Values estimated by a neural network for known or invented materials (not simulated directly).

ML-r²SCAN run on Ir3ZnGa2 in P4/mmm finished: E_form = -0.41 eV/atom
ML-r²SCAN+rVV10 run on C16H28MnN10O10(010) in P-1, #2 finished: surface energy = 0.21 J m-2
ML-r²SCAN+rVV10 run on amorphous Si36B26Ti24P14 oxide (remark: a learned potential made the glass) finished: density = 2.47 g cm⁻³
an ML model of a dielectric-dependent hybrid+SOC run on β-Al1.5Ga0.5O3/β-AlIn0.5Ga0.5O3 on β-Ga2O3(−201) (remark: this method failed a lab check) finished: conduction band offset Ec(β-AlIn0.5Ga0.5O3) − Ec(β-Al1.5Ga0.5O3) = -0.93 eV